| compound | functional | remark | predicted Tauc bandgap Eg [eV] |
|---|---|---|---|
| (Ta₂O₅)₀.₈₁₈(MgO)₀.₁₈₂ glass | ML-r²SCAN with HSE06's shift | a learned potential made the glass; this method failed a lab check | 4.7 |
| 47.3TiO₂·34.4ZrO₂·7.5La₂O₃·10.8SrO glass | ML-r²SCAN with HSE06's shift | a learned potential made the glass; this method failed a lab check | 4.4 |
| amorphous Si77Mg23 oxynitride with 42% N | ML-r²SCAN with HSE06's shift | a learned potential made the glass; this method failed a lab check | 5.2 |
| 47.1P₂O₅·52.9ZrO₂ glass | ML-r²SCAN with HSE06's shift | a learned potential made the glass; this method failed a lab check | 5.8 |
| amorphous Y42Zr40Hf18 oxynitride with 41% N | ML-r²SCAN with HSE06's shift | a learned potential made the glass; this method failed a lab check | 3.3 |
| amorphous Al53Y40Zr7 oxide | ML-r²SCAN with HSE06's shift | a learned potential made the glass; this method failed a lab check | 5.7 |
| Ge₅₈Te₄₂ glass | ML-r²SCAN with HSE06's shift | a learned potential made the glass; this method failed a lab check | 0.3 |
| 72BaO·28SnO₂ glass | ML-r²SCAN with HSE06's shift | a learned potential made the glass; this method failed a lab check | 3.6 |
| Ga₂₉Ge₁₅Se₅₆ glass | ML-r²SCAN with HSE06's shift | a learned potential made the glass; this method failed a lab check | 1.5 |
| Zr₄₃In₁₀Te₄₇ glass | ML-r²SCAN with HSE06's shift | a learned potential made the glass; this method failed a lab check | 1.7 |
| 85.1HfO₂·14.9Ta₂O₅ glass | ML-r²SCAN with HSE06's shift | a learned potential made the glass; this method failed a lab check | 5.0 |
| 34.9Ta₂O₅·23.8Ga₂O₃·41.3PbO glass | ML-r²SCAN with HSE06's shift | a learned potential made the glass; this method failed a lab check | 4.3 |